Compound; Space group; Theory; Reflectivity below the band gap
Cu3Br4Cl2; P-1, No. 2; ML-HSE06; 0.122